Machine-learning estimates, not calculations

{"formula": "Fm-3m TiC(100) grown on Cmmm BiTi8O7(010)", "xc": "ML-predicted r2SCAN+rVV10", "interface separation energy [J m-2]": 2.56}
{"formula": "P21 HfZrO4(001) [ferroelectric hafnia (100)] on Pna21 ZnSiN2(010)", "xc": "ML-predicted r2SCAN+rVV10", "interface separation energy [J m-2]": 3.13}
{"formula": "Im-3m Cs(111) on Im-3m W(110)", "xc": "ML-predicted r2SCAN+rVV10", "interface separation energy [J m-2]": 0.85}
{"formula": "Au(111) deposited on V-terminated V2AlC(0001) (211 MAX structure)", "xc": "ML-predicted r2SCAN+rVV10", "remark": "this method has passed no lab check, and failed one on pairs that react", "work of interfacial separation per unit area [J m-2]": 4.22}